Output of a DFT surrogate:

Within ML-r²SCAN+rVV10 with HSE06 band edges, Fm-3m K2SiF6(110) on C2/m As2Te3(100) is found to have a VBO (K<sub>2</sub>SiF<sub>6</sub> relative to As<sub>2</sub>Te<sub>3</sub>) of -5.58 eV.
AgCl(110) with a CsS(011) overlayer was studied in ML-r²SCAN+rVV10 with HSE06 band edges, where its VBO (CsS relative to AgCl) equals 0.90 eV.
Within ML-r²SCAN+rVV10 with HSE06 band edges, P-3m1 SnS2(0001) on P-3m1 Ge2As2Te5(0001) is found to have a VBO (SnS<sub>2</sub> relative to Ge<sub>2</sub>As<sub>2</sub>Te<sub>5</sub>) of -2.11 eV.
Within ML-r²SCAN+rVV10 with HSE06 band edges, Cmce LaOS(111) on P43212 Y2Ge2O7(001) is found to have a VBO (LaOS relative to Y<sub>2</sub>Ge<sub>2</sub>O<sub>7</sub>) of 3.70 eV.
C2/m BiSe2(100) on P-4m2 InGaAs2(100) [zincblende (110)] was studied in ML-r²SCAN+rVV10 with HSE06 band edges, where its VBO (BiSe<sub>2</sub> relative to InGaAs<sub>2</sub>) equals -0.32 eV.
Within ML-r²SCAN+rVV10 with HSE06 band edges, SrUO<sub>4</sub>(11-20) with a Ca<sub>3</sub>GeO(121) overlayer is found to have a VBO (Ca<sub>3</sub>GeO relative to SrUO<sub>4</sub>) of 3.46 eV.
monoclinic BiVO<sub>4</sub>(010) with a Si(110) overlayer was studied in ML-r²SCAN+rVV10 with HSE06 band edges, where its VBO (Si relative to BiVO<sub>4</sub>) equals 2.26 eV.
Within ML-r²SCAN+rVV10 with HSE06 band edges, MgTiO<sub>3</sub>(10-14) with a BaSiN<sub>2</sub>(010) overlayer, fit 3 is found to have a VBO (BaSiN<sub>2</sub> relative to MgTiO<sub>3</sub>) of 4.31 eV.
CaZrO<sub>3</sub>(010) with a Mg<sub>2</sub>Si(110) overlayer was studied in ML-r²SCAN+rVV10 with HSE06 band edges, where its VBO (Mg<sub>2</sub>Si relative to CaZrO<sub>3</sub>) equals 4.33 eV.
Within ML-r²SCAN+rVV10 with HSE06 band edges, Ba<sub>2</sub>SnO<sub>4</sub>(001) with a Sr<sub>4</sub>P<sub>2</sub>O(001) overlayer is found to have a VBO (Sr<sub>4</sub>P<sub>2</sub>O relative to Ba<sub>2</sub>SnO<sub>4</sub>) of 2.63 eV.
Within ML-r²SCAN+rVV10 with HSE06 band edges, SiO<sub>2</sub>(101) (P4<sub>1</sub>2<sub>1</sub>2) with a Sr<sub>3</sub>GeO(010) overlayer is found to have a VBO (Sr<sub>3</sub>GeO relative to SiO<sub>2</sub>) of 5.60 eV.
Within ML-r²SCAN+rVV10 with HSE06 band edges, V<sub>2</sub>MoO<sub>8</sub>(010) with an AgCoO<sub>2</sub>(10-14) overlayer is found to have a VBO (AgCoO<sub>2</sub> relative to V<sub>2</sub>MoO<sub>8</sub>) of 0.36 eV.